crystal & space group & functional & predicted E_gap [eV] \\
\hline
trigonal Hf2NS2 & No. 164 & ML-r2SCAN & 0.00 \\
GdCd2O4 & Pnma & ML-r2SCAN+rVV10 & 0.00 \\
monoclinic BaSr4Pd & No. 12 & ML-r2SCAN & 0.00 \\
cubic MnHf2S4 & No. 227 & ML-r2SCAN & 0.00 \\
monoclinic NaCa14Ru(O2)16 & No. 12 & ML-r2SCAN & 1.02 \\
monoclinic Hf4Bi3SbAu6 & No. 8 & ML-r2SCAN & 0.00 \\
C10H11CoNO8 & P21 & ML-r2SCAN+rVV10 & 1.61 \\
tetragonal K2AcIr4O14 & No. 129 & ML-r2SCAN & 0.00 \\
rhombohedral TlZn3GaO6 & No. 160 & ML-r2SCAN & 0.80 \\
monoclinic Ta5Fe3CoIr15 & No. 12 & ML-revTPSS & 0.00 \\
triclinic InGa17O18(AsO4)6 & No. 1 & ML-r2SCAN & 2.76 \\
rhombohedral TaAl3VNi4Ir3Au3 & No. 160 & ML-r2SCAN & 0.00 \\
monoclinic K16Si8PoSe7S16 & No. 8 & ML-r2SCAN+rVV10 & 2.72 \\
tetragonal Sr2MnIr4Ge3 & No. 115 & ML-r2SCAN & 0.00 \\
tetragonal K2CuF5 & No. 123 & ML-r2SCAN & 1.32 \\
orthorhombic ScCoZn & No. 74 & ML-r2SCAN & 0.00 \\